# Output of a DFT surrogate for possibly hypothetical materials

KBr (110) (rock salt structure)/Zn (0001) interface; ML-r2SCAN+rVV10 with HSE06 band edges; electron barrier: 2.50 eV